Surrogate-model predictions

{"formula": "Fm-3m TiN(100) on Pnnm CaCl2(010)", "xc": "ML-predicted r²SCAN+rVV10", "remark": "this method failed a lab check: work of separation", "W_sep [J m-2]": 0.34}
{"formula": "P63/mmc La(0001) on P-6m2 TaN(10-11)", "xc": "ML-predicted r²SCAN+rVV10", "W_sep [J m-2]": 2.88}
{"formula": "Na(110) on GeO2(100) (rutile structure)", "xc": "ML-predicted r²SCAN+rVV10", "remark": "this method failed a lab check: a work of adhesion's change between two substrates", "W_sep [J m-2]": 1.43}
{"formula": "CuAu(101)/Nb-terminated Nb₂AlC(0001) stack", "xc": "ML-predicted r²SCAN+rVV10", "remark": "this method has passed no lab check, and failed one on pairs that react", "W_sep [J m-2]": 4.01}